| Formula | Space group | Functional | Bulk modulus B [GPa] |
|---|---|---|---|
| cubic PtSbP | P2_13 | ML-r2SCAN+rVV10 | 154 |
| orthorhombic Y-Bi-Pd compound Y6Bi3Pd | Imm2 | ML-r2SCAN | 61 |